Surrogate-model predictions

When vacancy-mediated In diffusion in SiC in F-43m (3C, on C's site, paired with a vacancy of C, charge -2) is calculated with surrogate HSE06, the hopping barrier for long-range diffusion is 5.48 eV.
When a complex of B in place of one Al atom and interstitial Al in wurtzite AlN in P63mc is calculated with ML-HSE06, the binding energy (positive if they attract) (B_Al(0) + Al_i(+2) → B_Al–Al_i(+2)) is 2.25 eV.
We ran ML-estimated HSE06 on the C_i-Ni_i complex in alpha-GaN (remark: shallow levels aren't counted) and found that its transition level below conduction band (+3/+2) is 3.14 eV.
We ran estimated HSE06 on La on Hf's site next to Lu on Hf's site in HfZrO4 in Pc (an ordered alloy) (remark: shallow levels aren't counted) and found that its transition level above valence band (+1/0) is 0.71 eV.
We ran surrogate HSE06 on the La-on-Hf substitution directly beside F on the O sublattice in monoclinic HfO2 in P21/c (remark: shallow levels aren't counted) and found that its transition level above valence band (0/-2) is 5.6 eV.
When a nearest-neighbor pair of Sb at a C site and Pd on the C site in diamond is calculated with ML-estimated HSE06, the reaction energy gain for Pd_C(+1) + Sb_C(+1) → Pd_C–Sb_C(+2) is -0.65 eV.
When the nearest-neighbour configuration of an interstitial Li atom and the Ca-on-W substitution in bulk 2H-WSe2 is calculated with ML-predicted HSE06 (remark: shallow levels aren't counted), the energy of the 0/-1 transition above the valence band top is 0.28 eV.
We ran estimated HSE06 on the K_i defect in the first coordination shell of Sb substituting for Zr in monoclinic ZrO2 and found that its binding energy for Sb_Zr(-1) + K_i(+1) → Sb_Zr–K_i(0) is 0.44 eV.